Crystal	Symmetry	System	Theory	Remark	Result
film of Ru(0001) on CdF<sub>2</sub>(110)	-	-	ML-r²SCAN+rVV10 with HSE06 band edges	-	Schottky barrier Φ<sub>n</sub> 0.73 eV
Ag<sub>2</sub>CrO<sub>4</sub>(110) surface	I-42m	-	ML-r2SCAN meta-GGA	-	ionization potential 6.65 eV
Ru(0001) on MoO3(100) (molybdite structure)	-	-	ML-r²SCAN+rVV10 with HSE06 band edges	-	Schottky barrier Φ<sub>n</sub> 0.40 eV
AlPrO<sub>3</sub>	Pca2<sub>1</sub>	-	ML-r2SCAN meta-GGA	without LO-TO splitting	top zone-centre optical mode 774 cm-1
Immm V<sub>3</sub>B<sub>4</sub>(001)/I-42d CuAlS<sub>2</sub>(101) stack	-	-	ML-r²SCAN+rVV10 with HSE06 band edges	this method failed a lab check	Schottky barrier Φ<sub>n</sub> 1.56 eV
SmScGe(211) surface	I4/mmm	-	ML-r2SCAN meta-GGA	-	E<sub>surf</sub> 1.30 J m⁻²
C24H32O5	P1	-	ML-r²SCAN+rVV10	-	electron band mass 11.9 m_e
GeSiSb<sub>2</sub>As<sub>2</sub>	Pbam	temperature: 300	ML-r2SCAN meta-GGA	-	κ<sub>L</sub> (avg., isotopically pure, 300 K, r2SCAN-BTE) 7.8 W m⁻¹ K⁻¹
CaLa<sub>3</sub>Co(110) surface	Pm-3m	-	ML-r2SCAN meta-GGA	-	E<sub>surf</sub> 0.68 J m⁻²
VN(100)/ML BiOCl junction	-	-	ML-r²SCAN+rVV10	-	W<sub>ad</sub> (unrelaxed) 0.42 J m⁻²
Sc<sub>3</sub>Hg<sub>3</sub>Pd<sub>4</sub>Pt<sub>4</sub>Au<sub>2</sub>	P2/m	-	ML-r2SCAN meta-GGA	-	shear elastic modulus 46.1 GPa
β-Ga<sub>2</sub>O<sub>3</sub>(010)–ZrMo<sub>2</sub> interface	-	-	ML-r²SCAN with HSE06 band edges	this method failed a lab check	Schottky barrier Φ<sub>n</sub> 0.27 eV
In<sub>2</sub>Se<sub>2</sub>S	I4<sub>1</sub>md	substitutional F impurity at the Se site	ML-HSE06 hybrid DFT	further charges may be stable	charge-state transition level (+1/0) referenced to the VBM 1.71 eV
Ca<sub>2</sub>Th<sub>2</sub>AsC<sub>5</sub>Se	C2/m	-	ML-HSE06 hybrid DFT	-	estimated bandgap 0.00 eV
melt-quenched amorphous hafnium aluminum silicon oxide (Hf<sub>0.65</sub>Al<sub>0.29</sub>Si<sub>0.06</sub>O<sub>1.855</sub>)	-	-	ML-r²SCAN+rVV10	a learned potential made the glass	mass density (ρ) 7.62 g/cm^3
Fr2HgSe2	Pbam	Se vacancy, in the growth that favours it most	ML-r²SCAN+rVV10 with HSE06 band edges	further charges may be stable	defect formation energy at mid-gap 0.91 eV
Zn<sub>3</sub>Au<sub>2</sub>O<sub>6</sub>(011) surface	Cccm	-	ML-r2SCAN meta-GGA	-	E<sub>surf</sub> 0.72 J m⁻²
Pt<sub>13</sub>Ge<sub>2</sub>(012) surface	P-1	-	ML-r2SCAN meta-GGA	-	electron work function 5.48 eV
Sr<sub>3</sub>Ag<sub>4</sub>Si<sub>4</sub>	Immm	neutral Sr-site vacancy, Sr-rich regime	ML-r2SCAN meta-GGA	-	E<sub>f</sub> 3.53 eV
Cmc2<sub>1</sub> Bi<sub>2</sub>SiO<sub>5</sub>(100)/Fd-3m LaRh<sub>2</sub>(111) interface	-	-	ML-r²SCAN+rVV10	this method failed a lab check	work of separation per unit area 2.78 J m⁻²
Pnma NiSi(111)/Fm-3m Cu(111) interface, lattice match 4	-	-	ML-r²SCAN+rVV10	this method failed a lab check	work of separation per unit area 3.24 J m⁻²
interface of In<sub>x</sub>Ga<sub>1−x</sub>As (x = 0.8125) with In<sub>x</sub>Al<sub>1−x</sub>As (x = 0.8125), pseudomorphic on AlAs<sub>0.5</sub>Sb<sub>0.5</sub>(001)	-	-	ML-HSE06 + spin-orbit coupling	this method failed a lab check	ΔE<sub>c</sub> (second layer relative to the first layer) 0.23 eV
melt-quenched amorphous Al<sub>20.8</sub>Si<sub>10.6</sub>Hf<sub>9.4</sub>O<sub>35.6</sub>N<sub>23.7</sub>	-	-	ML-r²SCAN+rVV10	a learned potential made the glass	mass density (ρ) 4.92 g/cm^3
C5H15ClO6P2	P-1	-	ML-r²SCAN+rVV10	-	hole eff. mass 15.0 m_e
NbS<sub>2</sub>/ML MoSi<sub>2</sub>N<sub>4</sub> junction	-	-	ML-r²SCAN+rVV10 with HSE06 band edges	this method failed a lab check	Schottky barrier Φ<sub>n</sub> 2.00 eV
CaAg<sub>2</sub>TiS<sub>4</sub>(001) surface	I222	from the bulk band edges	ML-r2SCAN meta-GGA	-	ionization potential 5.11 eV
Zr	P6<sub>3</sub>/mmc	Ti at infinite dilution	ML-r2SCAN meta-GGA	-	dissolution energy from the elemental solute 0.26 eV
HfTa<sub>2</sub>Cu<sub>10</sub>Ir<sub>3</sub>(100) surface	P-4m2	-	ML-r2SCAN meta-GGA	-	E<sub>surf</sub> 2.13 J m⁻²
HfZrNi<sub>8</sub>B<sub>2</sub>	P6/mmm	-	ML-r²SCAN, quasi-harmonic to first order	-	average linear CTE at 300 K (r2SCAN) 9.4 ppm/°C
CsSiAsTe(101) surface	P2	-	ML-r²SCAN+rVV10	-	ionization potential 3.99 eV
bilayer HgGa2Se4	-	-	ML-r²SCAN+rVV10	this method failed a lab check	separation energy per unit area 0.293 J m⁻²
K<sub>2</sub>SnSe<sub>2</sub>	P2<sub>1</sub>/c	substitutional Al impurity at the Sn site	an ML model of the study of a defect (r²SCAN+rVV10, against HSE06's band edges, with one trapped carrier's self-interaction removed)	further charges may be stable	E<sub>f</sub>(defect) at E<sub>F</sub> = (E<sub>V</sub> + E<sub>C</sub>)/2 for the most favorable chemical potentials 1.08 eV